Estimated by a model fitted to DFT

ML-estimated r²SCAN+rVV10 gives tetragonal Mo2B(101) on top of cubic CoSi(100) a work of separation of 4.39 J m⁻².
ML-estimated r²SCAN+rVV10 gives rhombohedral LiPb(11-20) on top of rhombohedral Ge4As2Te7(0001) (remark: this method failed a lab check: work of separation) a work of separation of 0.56 J m⁻².
ML-estimated r²SCAN+rVV10 gives hexagonal Zr(0001) on top of tetragonal Pt3Ge(101) a work of separation of 4.92 J m⁻².
ML-estimated r²SCAN+rVV10 gives Fd-3m Fe3O4(110) on P63/mmc MnSb(10-10) a work of separation of 1.55 J m⁻².
ML-estimated r²SCAN+rVV10 predicts that CrB-type TaB(111) on top of hexagonal Ho(10-10) has a work of separation of 3.58 J m⁻².
ML-estimated r²SCAN+rVV10 predicts that hexagonal LaCu2(0001) on top of trigonal Li2CeP2(0001) (remark: this method failed a lab check: work of separation) has a work of separation of 1.74 J m⁻².
ML-estimated r²SCAN+rVV10 predicts that cubic ScAl3(110) on top of tetragonal Ta5Si3(110) has a work of separation of 3.36 J m⁻².
ML-estimated r²SCAN+rVV10 predicts that trigonal NiTe2(0001) on top of tetragonal TlInSe2(110) (remark: this method failed a lab check: work of separation) has a work of separation of 0.36 J m⁻².
ML-estimated r²SCAN+rVV10 predicts that Fm-3m BaTe(100) on Cmcm CaSO4(010) has a work of separation of 0.61 J m⁻².
ML-estimated r²SCAN+rVV10 gives CrVO4-type InVO4(010) on top of orthorhombic PdF4(110) a work of separation of 2.12 J m⁻².
ML-estimated r²SCAN+rVV10 gives cubic ScAl3(111) on top of tetragonal Ti5Te4(100) a work of separation of 0.8 J m⁻².
ML-estimated r²SCAN+rVV10 gives orthorhombic OsP2(010) on top of rhombohedral InF3(10-14) a work of separation of 1.36 J m⁻².
ML-estimated r²SCAN+rVV10 predicts that Pm-3m ScRh3(110) on Pn-3m Ag2O(110) (remark: this method failed a lab check: work of separation) has a work of separation of 3.96 J m⁻².
ML-estimated r²SCAN+rVV10 gives fcc Cu(100) on top of rhombohedral KSmS2(0001) (remark: this method failed a lab check: work of separation) a work of separation of 0.3 J m⁻².
ML-estimated r²SCAN+rVV10 gives I-43d Y2C3(100) on P4/mmm FePt(001) a work of separation of 2.76 J m⁻².
ML-estimated r²SCAN+rVV10 predicts that orthorhombic Ni3B(010) on top of body-centered cubic W(111) has a work of separation of 5.47 J m⁻².